Machine-learning estimates, not calculations

formula & case & theory & remark & +1/0 level, VBM-referenced [eV] \\
\hline
zinc-blende ZnS & nearest-neighbor pair of Ni on the Zn site and a Lu atom occupying a Zn site & ML-predicted HSE06 & shallow levels aren't counted & 1.91 \\